Learned estimates of DFT results for real and hypothetical materials (not calculations)

Ta₄GaB (space group I4/mmm, No. 139) by ML-r2SCAN+D4 → G-modulus 132 GPa
Mo₂CrC₄ (space group Ibam, No. 72) by ML-r2SCAN → G-modulus 213 GPa
CdGa₁₂P₁₂S (space group R3, No. 146) by ML-r2SCAN → G-modulus 52 GPa
RhIr₄Al₅ (space group P4/mmm, No. 123) by ML-r2SCAN → G-modulus 132 GPa